RuSiO4 (P1) by ML-r2SCAN meta-GGA (remark: without LO-TO splitting) -> highest-frequency Γ mode without LO–TO splitting 980 cm^-1
CsCrS3 (Pm) by ML-r²SCAN+U+rVV10 (remark: without LO-TO splitting) -> highest-frequency Γ mode without LO–TO splitting 502 cm^-1